Surrogate-model predictions

Task: estimate the estimated HSE06 result for the first-neighbour pair formed by Fe occupying one Hf site and substitutional Ba on the Hf site in baddeleyite-type HfO2 (remark: shallow levels aren't counted).
Answer: -1/-2 thermodynamic level (from VBM) 1.98 eV